Calculated results with some random noise added

| compound | symmetry | system | functional | remark | result |
|---|---|---|---|---|---|
| Au | Fm-3m | boron migration by the interstitial mechanism, fcc | approximate r2SCAN | - | kinetic barrier to long-range diffusion (in all three dimensions) 0.58 eV |
| silicon | - | As_Si substitution paired with a Si interstitial | approximate HSE06 | - | ε(+3/+1) above the valence band maximum 0.63 eV |
| molybdenite (MoS2) | P63/mmc | H_i-H_i complex | approximate HSE06 | - | binding energy (positive if they attract) (Fermi level at the conduction band's bottom) 1.68 eV |
| germanium | - | one Al atom in place of a host Ge atom and In at a site normally held by Ge on neighbouring sites | approximate HSE06 | - | transition level above valence band (0/-1) -0.09 eV |
| monoclinic HfO2 | - | extra H atom between lattice sites and W on the Hf sublattice side by side | approximate HSE06 | some electrons of W_Hf–H_i(-2) may be the host's own | transition level below conduction band (-1/-2) -0.01 eV |
| GaN | P63mc | migration of interstitial phosphorus, wurtzite, charge -1 | approximate r2SCAN | In r2SCAN a form with the displaced host atom further from the guest, or the host further rearranged, lies up to 0.5 eV below the lowest compact form | activation energy for migration (within the (0 0 1) plane) 1.33 eV |
| alpha-Al2O3 | - | Mg on Al's site next to interstitial H | approximate HSE06 | - | binding energy when E_F lies at the conduction band's bottom -0.46 eV |
| monoclinic ZrO2 | - | missing oxygen atom beside a carbon atom occupying an oxygen site | approximate HSE06 | - | defect-pair binding energy for C_O(-2) + v_O(0) → C_O–v_O(-2) 0.19 eV |
| 4H-SiC | - | O_i interstitial beside substitutional Cl on the C sublattice | approximate HSE06 | - | ε(+3/+1) − E_V 0.51 eV |
| beta-Ga2O3 | C2/m | Fe atom occupying a Ga site | approximate HSE06 | - | energy of the 0/-1 transition below the conduction band bottom 0.62 eV |
| α-quartz SiO2 | - | V_O defect in the first coordination shell of Ge at a site normally held by Si | approximate HSE06 | - | binding energy associated with Ge_Si(-1) + v_O(0) → Ge_Si–v_O(-1) 1.49 eV |
| β-Si3N4 | - | nearest-neighbor pair of a Si atom occupying a N site and P replacing a Si atom | approximate HSE06 | P_Si–Si_N(-1) can rearrange into a lower defect; P_Si–Si_N can rearrange into a lower defect | pair binding energy for a Fermi level at mid-gap 2.61 eV |
| cubic BN | - | vacant N site next to a H interstitial | approximate HSE06 | v_N–H_i(-1) can rearrange into a lower defect; v_N–H_i can rearrange into a lower defect | 0/-1 charge-state transition energy above the VBM 5.16 eV |
| CuAu-type InGaAs2 | - | one H atom in an interstitial position and Te substituting for As on neighbouring sites, an ordered alloy | approximate HSE06 | the host may rearrange around Te_As–H_i(0) | ε(+2/0) referenced to the valence band edge 0.16 eV |
| InGaZnO4 | P2/m | Li_Zn-Si_Ga pair, an ordered alloy | approximate HSE06 | - | binding energy (Fermi level at mid-gap) 0.27 eV |
| wurtzite AlN | P63mc | Hf substituting for Al next to Ti replacing an Al atom | approximate HSE06 | - | pair binding energy at total charge +2 -0.7 eV |